Surrogate-model predictions

When ZrW2(100) grown on Mg3NF3(100) is calculated with ML-r2SCAN+rVV10 (remark: this method failed a lab check: work of separation), the work of separation is 1.7 J/m².
We ran ML-r2SCAN+rVV10 on ThTe(110) grown on FeNi(001) and found that its work of separation is 2.4 J/m².
We ran ML-r2SCAN+rVV10 on P-62m Pd2Ge(10-10) on Im-3m Na(110) and found that its work of separation is 1.66 J/m².
When Tm(10-11) grown on CuAl(11-2) is calculated with ML-r2SCAN+rVV10, the work of separation is 3.05 J/m².
We ran ML-r2SCAN+rVV10 on Fm-3m HfB12(110) on F-43m NbFeSb(110) (remark: this method failed a lab check: work of separation) and found that its work of separation is 3.73 J/m².
When InTe(100) grown on TiIr3(100) is calculated with ML-r2SCAN+rVV10, the work of separation is 2.37 J/m².
When Hf5Al3N(0001) grown on Ag2BaGeS4(100) is calculated with ML-r2SCAN+rVV10 (remark: this method failed a lab check: work of separation), the work of separation is 2.18 J/m².
We ran ML-r2SCAN+rVV10 on NiSi(001) grown on Pd2Si(10-10) and found that its work of separation is 3.11 J/m².